Estimated by a model fitted to DFT

SrBi2O4(100) on a copper zinc germanium sulfide (110) substrate by estimated r²SCAN+rVV10 → interfacial work of separation 0.33 J/m2
Os(0001) on NaTaO3(001) (orthorhombic perovskite structure) by estimated r²SCAN+rVV10 (remark: this method failed a lab check: a work of adhesion's change between two substrates) → interfacial work of separation 1.14 J/m2
rhenium(10-10) on a Co2MnGa(110) substrate by estimated r²SCAN+rVV10 → interfacial work of separation 4.81 J/m2
nickel antimonide (0001) on a CuAl(001) substrate by estimated r²SCAN+rVV10 → interfacial work of separation 3.06 J/m2
trichromium silicide (111) on a molybdenum disilicide (001) substrate by estimated r²SCAN+rVV10 → interfacial work of separation 4.69 J/m2
CoPt(100) on a CuAu3(111) substrate by estimated r²SCAN+rVV10 → interfacial work of separation 3.12 J/m2
FeSi-type rhodium silicide (001)/rhodium(001) interface by estimated r²SCAN+rVV10 (remark: this method has passed no lab check, and failed one on pairs that react) → interfacial work of separation 4.05 J/m2
CaPdF6(01-12) on an yttrium phosphate (110) substrate by estimated r²SCAN+rVV10 → interfacial work of separation 0.63 J/m2